Compound & Method & Remark & Formation energy [eV/atom] \\
\hline
a-Si0.49La0.34Ti0.17O0.973N0.571 & ML-r2SCAN meta-GGA & a learned potential made the glass & -2.52 \\
a-Ge8As4Sb15Se73 & ML-r2SCAN+D3 & a learned potential made the glass & -0.08 \\
amorphous Si89Mg11 oxynitride with 36% N & ML-r2SCAN meta-GGA & a learned potential made the glass & -2.15 \\
a-Te80Se20 & ML-r2SCAN+D3 & a learned potential made the glass & 0.11 \\
amorphous Mg17S83 & ML-r2SCAN+D3 & a learned potential made the glass & -0.35 \\
amorphous 49.4SrO-17.6Al2O3-32.9SiO2 (mol%) & ML-r2SCAN meta-GGA & a learned potential made the glass & -3.19 \\
amorphous 62.1SrO-19.3La2O3-18.6Sc2O3 (mol%) & ML-r2SCAN meta-GGA & a learned potential made the glass & -3.17 \\
a-Ge11Si9Te80 & ML-r2SCAN+D3 & a learned potential made the glass & 0.07 \\
amorphous 53.8SrO-13.7Al2O3-11.2Y2O3-21.2SiO2 (mol%) & ML-r2SCAN meta-GGA & a learned potential made the glass & -3.28 \\
amorphous 61TiO2-11.6Sc2O3-10.4Al2O3-17.1SiO2 (mol%) & ML-r2SCAN meta-GGA & a learned potential made the glass & -3.08 \\
amorphous 92SiO2·8BaO & ML-r2SCAN meta-GGA & a learned potential made the glass & -2.95 \\
a-Ge24Si8Se48S20 & ML-r2SCAN+D3 & a learned potential made the glass & -0.26 \\
a-Al0.55Si0.45O0.863N0.575 & ML-r2SCAN meta-GGA & a learned potential made the glass & -2.21 \\
amorphous As39Si9Te52 & ML-r2SCAN+D3 & a learned potential made the glass & 0.09 \\
amorphous 29.5La2O3-56.1SiO2-14.4Sc2O3 (mol%) & ML-r2SCAN meta-GGA & a learned potential made the glass & -3.45 \\
a-Ga34Si19Se7S40 & ML-r2SCAN+D3 & a learned potential made the glass & -0.45 \\
a-Si0.66Ti0.27La0.07O1.381N0.389 & ML-r2SCAN meta-GGA & a learned potential made the glass & -2.54 \\
amorphous Si55Al34La11 oxide & ML-r2SCAN meta-GGA & a learned potential made the glass & -3.08 \\
amorphous Si58Ta33Sc9 oxynitride with 20% N & ML-r2SCAN meta-GGA & a learned potential made the glass & -2.54 \\
a-Si0.55Y0.23Al0.22O1.204N0.38 & ML-r2SCAN meta-GGA & a learned potential made the glass & -2.67 \\
a-As20Te46Se34 & ML-r2SCAN+D3 & a learned potential made the glass & 0.07 \\
a-Si0.63Al0.32Y0.05O1.004N0.541 & ML-r2SCAN meta-GGA & a learned potential made the glass & -2.29 \\
amorphous 66.9Al2O3·30.5GeO2·2.5Sc2O3 & ML-r2SCAN meta-GGA & a learned potential made the glass & -2.93 \\
a-Si13As21Te19Se47 & ML-r2SCAN+D3 & a learned potential made the glass & -0.12 \\
a-Ga8Ge2As17Se67S6 & ML-r2SCAN+D3 & a learned potential made the glass & -0.10 \\
amorphous Al42Si34Y24 oxynitride with 11% N & ML-r2SCAN meta-GGA & a learned potential made the glass & -3.00 \\
a-Ga7Te14S79 & ML-r2SCAN+D3 & a learned potential made the glass & -0.03 \\
a-Si0.77Ta0.23O1.36N0.503 & ML-r2SCAN meta-GGA & a learned potential made the glass & -2.31 \\
amorphous Sb25As75 & ML-r2SCAN+D3 & a learned potential made the glass & 0.01 \\
amorphous Si87Ti13 oxynitride with 14% N & ML-r2SCAN meta-GGA & a learned potential made the glass & -2.62 \\
a-As29Sb5Se66 & ML-r2SCAN+D3 & a learned potential made the glass & -0.03 \\
amorphous As72Sc28 oxide & ML-r2SCAN meta-GGA & a learned potential made the glass & -2.30 \\